Surrogate-model predictions

When the Ca_Si-O_i associate in β-Si3N4 is calculated with ML-HSE06 (remark: shallow levels aren't counted), the transition level above valence band (-2/-4) is 3.57 eV.
We ran ML-HSE06 on the Si_O-Cl_i associate in baddeleyite (ZrO2) (remark: shallow levels aren't counted) and found that its transition level above valence band (-2/-3) is 4.18 eV.
When the Vac_O-Li_i associate in α-Al2O3 is calculated with estimated HSE06 (remark: shallow levels aren't counted), the transition level above valence band (+3/+1) is 3.01 eV.
When the Al_Mg-Re_Mg associate in periclase (MgO) is calculated with ML-estimated HSE06 (remark: shallow levels aren't counted), the transition level above valence band (+2/+1) is 4.46 eV.
When the Re_Hf-H_i associate in monoclinic HfO2 is calculated with ML-estimated HSE06 (remark: shallow levels aren't counted), the transition level above valence band (-2/-3) is 5.53 eV.
We ran surrogate HSE06 on the C_O-I_O associate in bixbyite In2O3 (remark: shallow levels aren't counted) and found that its transition level above valence band (+7/+5) is 1.01 eV.
We ran ML-predicted HSE06 on the N_O-S_O associate in cassiterite (SnO2) (remark: shallow levels aren't counted) and found that its transition level above valence band (0/-1) is 2.49 eV.
We ran ML-HSE06 on the As_Zn-Na_i associate in ZnGaInO4 (P2/m) (modeled as an ordered alloy) (remark: shallow levels aren't counted) and found that its transition level above valence band (+2/0) is 2.97 eV.
When the Cu_i-Cu_i associate in rhombohedral perovskite AlLaO3 is calculated with estimated HSE06 (remark: shallow levels aren't counted), the transition level above valence band (+5/+4) is 0.18 eV.
We ran ML-HSE06 on the Be_i-Fe_i associate in wurtzite GaN (remark: shallow levels aren't counted) and found that its transition level above valence band (+1/0) is 3.12 eV.
We ran ML-HSE06 on Ag on Si's site next to interstitial H in α-quartz SiO2 (P3221) (remark: shallow levels aren't counted) and found that its transition level above valence band (-2/-4) is 7.77 eV.
We ran ML-predicted HSE06 on O on Si's site next to interstitial Co in diamond cubic Si (Fd-3m) (remark: shallow levels aren't counted) and found that its transition level above valence band (+1/0) is 0.61 eV.
We ran ML-estimated HSE06 on the Re_W-S_Se associate in 2H-WSe2 (remark: shallow levels aren't counted) and found that its transition level above valence band (0/-1) is 1.4 eV.
When the O_Ge-Si_Ge associate in diamond-cubic Ge (Fd-3m) is calculated with ML-HSE06 (remark: shallow levels aren't counted), the transition level above valence band (-1/-2) is 0.71 eV.
We ran ML-estimated HSE06 on the Zn_Al-Cl_i associate in 2H-AlN (remark: shallow levels aren't counted) and found that its transition level above valence band (0/-1) is 3.81 eV.
When the Mg_Ga-C_i associate in monoclinic Ga2O3 is calculated with ML-predicted HSE06 (remark: shallow levels aren't counted), the transition level above valence band (+2/+1) is 0.36 eV.
When the Vac_O-N_i associate in wurtzite ZnO is calculated with ML-HSE06 (remark: shallow levels aren't counted), the transition level above valence band (+1/-1) is 2.36 eV.
When the N_B-Cr_i associate in zincblende BN is calculated with surrogate HSE06 (remark: shallow levels aren't counted), the transition level above valence band (+3/+2) is 0.06 eV.
When the As_Si-Vac_C associate in 3C-SiC (F-43m) is calculated with ML-predicted HSE06 (remark: shallow levels aren't counted), the transition level above valence band (+1/0) is 1.94 eV.
We ran estimated HSE06 on the Ga_Sn-Hf_Sn associate in α-SnO (remark: shallow levels aren't counted) and found that its transition level above valence band (+1/0) is 0.14 eV.
We ran ML-HSE06 on the Sc_Hf-Sc_Zr associate in ZrHfO4 (Pc) (modeled as an ordered alloy) (remark: shallow levels aren't counted) and found that its transition level above valence band (+1/0) is 0.52 eV.
We ran ML-predicted HSE06 on the S_O-N_i associate in cubic Y2O3 (Ia-3) (remark: shallow levels aren't counted) and found that its transition level above valence band (+4/+3) is 0.66 eV.
When the P_S-Vac_W associate in tungstenite (WS2) (P63/mmc) is calculated with estimated HSE06 (remark: shallow levels aren't counted), the transition level above valence band (-2/-3) is 1.42 eV.
When the Cl_O-Zr_Ti associate in anatase TiO2 (I41/amd) is calculated with estimated HSE06 (remark: shallow levels aren't counted), the transition level above valence band (+7/+3) is 0.77 eV.